Estimates for ideal, clean interfaces

{"compound": "LaPb3(100)/Ca3SnO(110) junction", "method": "ML-estimated r²SCAN+rVV10", "remark": "this method failed a lab check: work of separation", "work of interfacial separation [J/m²]": 1.02}